Within ML-r²SCAN+rVV10, Fm-3m TaC(100) on I4/mcm TiSb2(110) (remark: this method failed a lab check) is found to have a work of separation of 1.6 J m⁻².